ML-r²SCAN predicts that a neutral vacancy on the Dy sublattice in Dy₃ScS₆ (space group Ia3̄, #206) (Dy-rich regime) has a formation enthalpy of 9.64 eV.